Output of a DFT surrogate for possibly hypothetical materials (not simulated directly).

ML-r2SCAN+rVV10 predicts that AuClH₁₄N₂Si₁₇ (P-1) has a predicted bandgap of 1.84 eV.
an ML model of the study of a defect (r2SCAN, against HSE06's band edges) gives Fe on Ga's site in GaSbO4 (Pnc2) (remark: further charges may be stable) a defect formation energy for a midgap Fermi level, minimized over the allowed atomic chemical potentials of 0.12 eV.
ML-r2SCAN, quasi-harmonic to first order predicts that Os₇PtSn₈ (R3) has a mean linear thermal expansion coefficient at 300 K from r2SCAN of 6.8 ppm/K.
ML-r2SCAN+U gives Al₇Bi₈Cr₈O₄₈Tl (Cmm2) a shear modulus μ of 67 GPa.